Compound	Symmetry	Method	Remark	Theoretical minimum κL [W/mK]
Ta-Mn-Ni compound TaMn₃Ni₁₂	P4/mmm	ML-r2SCAN	probably metallic, and in good metals electrons carry most of the heat	1.36
Hf₃B₄C	R3̄m	ML-r2SCAN	probably metallic, and in good metals electrons carry most of the heat	1.83
Fe-W-Au compound FeWAu	P4/nmm	ML-r2SCAN	probably metallic, and in good metals electrons carry most of the heat	0.743
Co₃Si₄ (cobalt silicide)	C2/m	ML-r2SCAN	probably metallic, and in good metals electrons carry most of the heat	1.51
Ba₅Ta₂Sb (barium tantalum antimonide)	I4/mcm	ML-r2SCAN	probably metallic, and in good metals electrons carry most of the heat	0.256
TiU₂AlC₂ (titanium uranium aluminum carbide)	P6₃/mmc	ML-r2SCAN	probably metallic, and in good metals electrons carry most of the heat	0.98
K₃LiMo₃Se₅ (potassium lithium molybdenum selenide)	P1̄	ML-r2SCAN	-	0.465
Sc₃Se₂Au₃	P6̄2m	ML-r2SCAN	probably metallic, and in good metals electrons carry most of the heat	0.612
SrAgTeF	P4/nmm	ML-r2SCAN	-	0.520
La₃Ni₄Ge₂ (lanthanum nickel germanide)	C2/m	ML-r2SCAN	probably metallic, and in good metals electrons carry most of the heat	0.580
Mn-Co-Ni compound MnCoNi₆	Amm2	ML-r2SCAN	probably metallic, and in good metals electrons carry most of the heat	1.43
La₃LiSnS₇ (lanthanum lithium tin sulfide)	P6₃	ML-r2SCAN	-	0.635
Cr-Ru-Al compound CrRu₃Al₄	P4/mmm	ML-r2SCAN	probably metallic, and in good metals electrons carry most of the heat	1.46
Ca₃Al₁₂Sn₂GeTe₂₄	Pmm2	ML-r²SCAN+rVV10	-	0.366
AgScF4	Cmcm	ML-r²SCAN+U	-	0.764
Au8WTcSb6F48	P-1	ML-r²SCAN+rVV10	-	0.410
LaMgPdC	R3m	ML-r2SCAN	probably metallic, and in good metals electrons carry most of the heat	0.646
Co-Pt compound CoPt₄	I4/m	ML-r2SCAN	probably metallic, and in good metals electrons carry most of the heat	0.788
SrN₂Zn₅	Immm	ML-r2SCAN	probably metallic, and in good metals electrons carry most of the heat	0.90
Sr₂Pt₄GaSb₃ (strontium platinum gallium antimonide)	P4̄m2	ML-r2SCAN	probably metallic, and in good metals electrons carry most of the heat	0.454
MgZn₂Al₂Ge₂ (magnesium zinc aluminum germanide)	P3̄m1	ML-r2SCAN	probably metallic, and in good metals electrons carry most of the heat	0.790
Nb-Rh-Al compound NbRh₁₂Al₃	P4/mmm	ML-r2SCAN	probably metallic, and in good metals electrons carry most of the heat	1.22
CaBi₄S₈ (calcium bismuth sulfide)	C2/m	ML-r2SCAN	-	0.417
TiIrC (titanium iridium carbide)	Pnma	ML-r2SCAN	probably metallic, and in good metals electrons carry most of the heat	1.33